According to ML-DFT-r2SCAN, Sr2Rb3F7 [I4/mmm, no. 139] has an electron band mass of 0.55 m0.
At the ML-r²SCAN+rVV10 level, Sc2Zn2GeBi2S10 [Imm2, no. 44] shows an electron band mass of 0.47 m0.
According to ML-DFT-r2SCAN, Tl2Ag2TiTe4 [P42/m] has an electron band mass of 1.29 m0.
According to ML-DFT-r2SCAN, Rb3ThF7 [Cm] has an electron band mass of 0.60 m0.
According to ML-DFT-r2SCAN, Y20Tb2Te6O51 [C2, no. 5] has an electron band mass of 0.72 m0.
At the ML-r²SCAN+rVV10 level, VCuK2S4 [Fddd, no. 70] shows an electron band mass of 3.3 m0.
At the ML-DFT-r2SCAN level, Hf3Sc4O12 [P-1, no. 2] shows an electron band mass of 4.6 m0.
At the ML-r²SCAN+U level, K2Co2MnO6 [C2/m] shows an electron band mass of 3.7 m0.
According to ML-DFT-r2SCAN, Ag5Al6Sr7As3F52 [P-31m, no. 162] has an electron band mass of 0.92 m0.
According to ML-DFT-r2SCAN, Na4W3O7(O2)4·2H2O [P-1] has an electron band mass of 19.5 m0.
At the ML-r²SCAN+rVV10 level, C11H18P2O3S2 [P-1] shows an electron band mass of 5.9 m0.
According to ML-r²SCAN+rVV10, antimony pentafluoride (SbF5) [C2/m, no. 12] has an electron band mass of 0.81 m0.